Estimates from a network trained on simulations for possibly hypothetical materials.

| compound | space group | system | theory | remark | acceptor ionization energy (0/−) [eV] |
|---|---|---|---|---|---|
| BaAs2 | Pc | H_i | ML-hybrid DFT (HSE06) | further charges may be stable | 0.73 |
| MgSnN2 | I-42d | Nb_Sn | ML-hybrid DFT (HSE06) | further charges may be stable | 2.73 |